# Surrogate-model predictions

When the (110) surface of LaNiN2(N2) (P-1) (from the bulk band edges) is calculated with ML-r2SCAN+U, the ionization potential (IP) is 3.6 eV.

When the (010) surface of Ca5Ga6O14 (P21/c) (from the bulk band edges) is calculated with ML-r²SCAN, the ionization potential (IP) is 6.6 eV.

We ran ML-HSE06 on the (101̄2) facet of hexagonal zinc sulphide (P6₄22) (from the bulk band edges) and found that its ionization potential (IP) is 6.8 eV.

We ran ML-r2SCAN+rVV10 on the (100) facet of cubic beryllium sulphide (F4̄3m) (from the bulk band edges) and found that its ionization potential (IP) is 6.3 eV.

We ran ML-HSE06 on the (101̄1) facet of rhombohedral CaMnSi₂O₆ (R3̄) (from the bulk band edges) and found that its ionization potential (IP) is 6.0 eV.

When the (011) facet of orthorhombic NbBa₃As₃O (Pnma) (from the bulk band edges) is calculated with ML-r2SCAN+rVV10, the ionization potential (IP) is 3.5 eV.

When the (301) surface of FePS2F2 (C2/c) (from the bulk band edges) is calculated with ML-r2SCAN+U, the ionization potential (IP) is 6.3 eV.

When the (010) facet of orthorhombic ReScO₄ (Pbcn) (from the bulk band edges) is calculated with ML-r2SCAN+U, the ionization potential (IP) is 4.8 eV.